Predictions of a model fitted to DFT

- Ti2WRe2C3 (P63/mmc): ML-r2SCAN meta-GGA electron-phonon resistivity at 300 K 49 μΩ·cm
- amorphous S83Mg17 oxynitride with 30% N: ML-r2SCAN meta-GGA (remark: a learned potential made the glass) estimated band gap including tail states 3.12 eV
- Nb4CoRu5 (C2/m): ML-r2SCAN meta-GGA plasma frequency 2.89 eV
- tetragonal Al3IrZn4 (P4/mmm, no. 123): ML-r²SCAN, from the Fermi surface average Drude plasma frequency 5.69 eV
- Hg0.0625Zn0.75Cd0.1875Se/Al0.875Ga0.125As0.5625P0.4375 on In0.5625Al0.4375P(001): ML-HSE06+SOC (remark: this method failed a lab check) CBO (Al0.875Ga0.125As0.5625P0.4375 relative to Hg0.0625Zn0.75Cd0.1875Se) 0.28 eV
- orthorhombic PdSi (011) surface (Pnma, no. 62): ML-r2SCAN meta-GGA r2SCAN E_ad(OH) -1.30 eV
- cubic Co4PdSe8 (100) surface (F-43m, no. 216): ML-r2SCAN meta-GGA E_surf 0.44 J m⁻²
- monoclinic Ba4CrFe3Mo3Sn9 (P2/m, no. 10): ML-PBEsol+SOC electron-phonon resistivity at 300 K 134 μΩ·cm
- rhombohedral HgInPSe (R3m, no. 160), v(Se) center, in the growth regime where the defect forms most readily: ML-r²SCAN+rVV10 with HSE06 band edges (remark: further charges may be stable) E_form (E_F at midgap) 0.87 eV
- amorphous 43ZrO2-40TiO2-17SiO2 (mol%): ML-r²SCAN+rVV10 (remark: a learned potential made the glass) mass density 4.32 g cm⁻³
- K3PrTaCl6F5 (Cc): ML-r²SCAN+rVV10 hole effective mass 6.3 m_0
- monoclinic Se2Si (P21/c, no. 14), I(Se) center: ML-r²SCAN+rVV10 with HSE06 band edges (remark: further charges may be stable) (-/0) level relative to the valence band maximum 2.17 eV
- amorphous As12Sb17Se71: ML-r²SCAN+D3 (remark: a learned potential made the glass) formation energy -0.04 eV per atom
- rhombohedral Ba2C6CuN6O6 (R-3, no. 148), v(O) center: ML-HSE06 hybrid DFT (remark: further charges may be stable) (0/+) level relative to the valence band maximum 1.56 eV
- HfAl2Tl6 (P4/mnc): ML-r2SCAN meta-GGA formation enthalpy 0.07 eV per atom
- InP0.375Sb0.625/In0.5625Al0.4375Sb on InSb(001): ML-HSE06+SOC (remark: this method failed a lab check) VBO (InP0.375Sb0.625 relative to In0.5625Al0.4375Sb) 0.05 eV
- trigonal Co4O9Ru2 (P-3c1, no. 165): ML-r²SCAN+U+rVV10 B_0 216 GPa
- crystalline Ti3ZrN4 in contact with HfSiO4: ML-r2SCAN meta-GGA (remark: a learned potential made the glass) W_sep (unrelaxed) 1.14 J m⁻²
- rhombohedral AsGeInSe (11-20) surface (R3m, no. 160): ML-r2SCAN meta-GGA E_vac − E_VBM 5.14 eV
- Mg0.7Y0.3O1.15/WSe2 monolayer: ML-r²SCAN with hybrid band edges (remark: a learned potential made the glass; this method failed a lab check) ΔE_c (Mg0.7Y0.3O1.15 relative to WSe2) 2.50 eV
- P6/mmm YSi2(10-11) on Fd-3m Ag2MoO4(110): ML-r²SCAN+rVV10 (remark: this method failed a lab check) ideal work of separation (W_sep) 1.72 J m⁻²
- P-3m1 SrZn2As2(10-11)/P41212 SiO2(100) interface, lattice match 2: ML-r²SCAN+rVV10 (remark: this method failed a lab check) ideal work of separation (W_sep) 1.65 J m⁻²
- cubic Ba2O12Si3Zr2 (P213, no. 198): ML-r2SCAN meta-GGA estimated energy band gap 5.06 eV
- Rb2BaP4O12 (I-4): ML-HSE06 hybrid DFT high-frequency dielectric constant 2.29
- CoIn2 deposited on InAlP2(110): ML-r2SCAN meta-GGA areal energy density of the interface 0.69 J m⁻²
- monoclinic AsCu2P3Sn2 (C2, no. 5): ML-HSE06 hybrid DFT estimated energy band gap 0.00 eV
- monoclinic NO12Si3Y5 (P21/m, no. 11): ML-r2SCAN meta-GGA hole effective mass 7.5 m_0
- Fm-3m LaN(100) on an I4mm BaSrTi2O6(110) [perovskite (100)] substrate: ML-r²SCAN+rVV10 with HSE06 band edges VBO (LaN relative to BaSrTi2O6) 1.55 eV
- orthorhombic Ca2Ga9La3O21Sr (Cmc21, no. 36): ML-r2SCAN meta-GGA static dielectric constant 13.7
- Ca3B7C11 (Amm2), (100) surface: ML-r2SCAN meta-GGA r²SCAN adsorption energy of C 3.54 eV
- monoclinic Ag2HgSe3SnTe (Cm, no. 8), neutral v(Ag) center, μ_Ag at the Ag-rich limit: ML-r²SCAN+rVV10 defect formation enthalpy ΔH_f 0.35 eV
- F-43m ScPtSb(110) on a P63/mmc InSe(0001) substrate, lattice match 2: ML-r²SCAN+rVV10 with HSE06 band edges VBO (ScPtSb relative to InSe) 1.38 eV